Estimated by a model fitted to DFT

P63/mmc Mg(0001) on Cmcm InPO4(112) by ML-r2SCAN+rVV10 (remark: this method failed a lab check: work of separation) => work of interfacial separation 1.7 J/m²
rhombohedral RbTmO2(0001)/cubic GaN(110) stack by ML-r2SCAN+rVV10 => work of interfacial separation 0.5 J/m²
hexagonal YCu5(0001)/cubic ZrRh3(111) stack by ML-r2SCAN+rVV10 => work of interfacial separation 4.3 J/m²
hexagonal YSi2(10-11)/hexagonal Li3As(10-10) stack by ML-r2SCAN+rVV10 (remark: this method failed a lab check: work of separation) => work of interfacial separation 0.8 J/m²
P4/mmm MnAl(001) on Aea2 Si2CN4(100) by ML-r2SCAN+rVV10 (remark: this method failed a lab check: work of separation) => work of interfacial separation 1.9 J/m²
P-3m1 MgI2(0001) on P-31m PbSb2O6(10-11) by ML-r2SCAN+rVV10 => work of interfacial separation 0.2 J/m²
hexagonal PtSb(10-10)/cubic TbHg(100) stack by ML-r2SCAN+rVV10 => work of interfacial separation 2.7 J/m²
rhombohedral Y2C(0001)/cubic SrPd2(111) stack by ML-r2SCAN+rVV10 => work of interfacial separation 1.8 J/m²
tetragonal YSi2(101)/hexagonal Pm(0001) stack by ML-r2SCAN+rVV10 => work of interfacial separation 2.6 J/m²
orthorhombic Co2Si(100)/tetragonal Ba2HfS4(001) stack by ML-r2SCAN+rVV10 (remark: this method failed a lab check: work of separation) => work of interfacial separation 1.9 J/m²
cubic LiGa(110)/cubic HfN(100) stack by ML-r2SCAN+rVV10 => work of interfacial separation 1.6 J/m²
tetragonal CoPt(101)/tetragonal SnO(001) stack by ML-r2SCAN+rVV10 (remark: this method failed a lab check: work of separation) => work of interfacial separation 1.8 J/m²
hexagonal AlB2(10-12)/cubic LiF(100) stack by ML-r2SCAN+rVV10 (remark: this method failed a lab check: work of separation) => work of interfacial separation 0.6 J/m²
orthorhombic Cu3Al(001)/cubic Ar(111) stack by ML-r2SCAN+rVV10 (remark: this method failed a lab check: work of separation) => work of interfacial separation 0.2 J/m²
LaPO4(010) (monazite type)–Re(0001) interface by ML-r2SCAN+rVV10 (remark: this method failed a lab check: a work of adhesion's change between two substrates) => work of separation (WoS) 0.6 J/m²
monoclinic Y2SiO5(11-1)/triclinic In4Sn3O12(001) stack by ML-r2SCAN+rVV10 => work of interfacial separation 1.7 J/m²